Machine-learning estimates, not calculations

ML-predicted HSE06 hybrid DFT run on 3C-carborundum (F-43m, #216), Y_C–Vac_C center (remark: shallow levels aren't counted) finished: transition level ε(+2/+1) measured down from the CBM = 1.24 eV
estimated HSE06 hybrid DFT run on HfO2 (Pca21), N on O's site next to S on O's site (remark: shallow levels aren't counted) finished: transition level ε(+5/+3) measured down from the CBM = 4.77 eV
ML-HSE06 hybrid DFT run on bixbyite In2O3 (Ia-3), Si on In's site next to interstitial Fe (remark: shallow levels aren't counted) finished: transition level ε(+2/+1) measured down from the CBM = 0.28 eV
ML-estimated HSE06 hybrid DFT run on diamond (carbon), As_C–Cl_i center (remark: shallow levels aren't counted) finished: transition level ε(+2/+1) measured down from the CBM = 3.64 eV
surrogate HSE06 hybrid DFT run on ceria (CeO2), complex formed by substitutional Ag on the Ce site and substitutional Mn on the Ce site (remark: shallow levels aren't counted) finished: transition level ε(-4/-5) measured down from the CBM = 0.58 eV
ML-predicted HSE06 hybrid DFT run on monoclinic ZrO2 (P21/c), In on Zr's site next to interstitial Na (remark: shallow levels aren't counted) finished: transition level ε(+1/0) measured down from the CBM = 4.82 eV
ML-predicted HSE06 hybrid DFT run on CuAu-I ordered In0.5Ga0.5As, C_As–Sr_Ga center, ordered alloy (remark: shallow levels aren't counted) finished: transition level ε(0/-1) measured down from the CBM = 0.49 eV
surrogate HSE06 hybrid DFT run on argutite (germanium oxide), B_Ge–H_i center (remark: shallow levels aren't counted) finished: transition level ε(+1/0) measured down from the CBM = 3.61 eV
ML-HSE06 hybrid DFT run on 2H-molybdenum(IV) sulfide (P63/mmc, #194), Ba_Mo–Re_Mo center (remark: shallow levels aren't counted) finished: transition level ε(+1/0) measured down from the CBM = 1.38 eV
estimated HSE06 hybrid DFT run on ordered Hf0.5Zr0.5O2 (Pc, #7), C_Zr–La_Hf center, ordered alloy (remark: shallow levels aren't counted) finished: transition level ε(+1/0) measured down from the CBM = 4.66 eV
ML-HSE06 hybrid DFT run on ZnO (zinc(II) oxide), Na_i–Ni_i center (remark: shallow levels aren't counted) finished: transition level ε(+3/+2) measured down from the CBM = 2.07 eV
ML-predicted HSE06 hybrid DFT run on hafnon (hafnium orthosilicate), Br_O–Vac_Si center (remark: shallow levels aren't counted) finished: transition level ε(+2/+1) measured down from the CBM = 6.24 eV